Output of a DFT surrogate for possibly hypothetical materials.

ML-r2SCAN run on tetragonal intermetallic Ru7Ni8Al5 (I4/mmm), neutral ruthenium monovacancy, Ru-rich regime finished: formation energy = 0.94 eV
ML-r2SCAN run on orthorhombic Ga3Ge2Sb2 (Imm2), neutral antimony monovacancy, Sb-rich regime finished: formation energy = 2.04 eV
ML-r2SCAN run on monoclinic manganese selenide Mn5Se8 (C2/m), neutral manganese monovacancy, Mn-rich regime finished: formation energy = 2.53 eV
ML-r2SCAN run on trigonal ZrTa2Ga3BiO13 (P-3m1), neutral oxygen monovacancy, O-rich regime finished: formation energy = 4.63 eV
ML-r2SCAN run on orthorhombic rubidium platinum silicide RbPtSi (Pnma), neutral platinum monovacancy, Pt-rich regime finished: formation energy = 2.28 eV
ML-r2SCAN run on monoclinic manganese iridium barium germanide Mn4Ir10BaGe (P2/m), neutral manganese monovacancy, Mn-rich regime finished: formation energy = 2.23 eV
ML-r2SCAN run on monoclinic EuZrSi2S7 (C2), neutral sulfur monovacancy, S-rich regime finished: formation energy = 2.68 eV
ML-r2SCAN run on Sr6GaN5 (P63/mcm), neutral N vacancy, N-rich finished: formation energy = 0.94 eV
ML-r2SCAN run on tetragonal intermetallic La2Au4Ga3Pt (P-4m2), neutral gallium monovacancy, Ga-rich regime finished: formation energy = 1.22 eV
ML-r2SCAN run on orthorhombic lanthanum palladium germanide La2Pd3Ge5 (Ibam), neutral palladium monovacancy, Pd-rich regime finished: formation energy = 1.70 eV
ML-r2SCAN run on monoclinic tantalum titanium niobium nitride TaTi3Nb3N4 (C2), neutral nitrogen monovacancy, N-rich regime finished: formation energy = 3.65 eV
ML-r2SCAN run on cubic aluminum titanium nitride AlTi7N8 (Fm-3m), neutral aluminum monovacancy, Al-rich regime finished: formation energy = 1.07 eV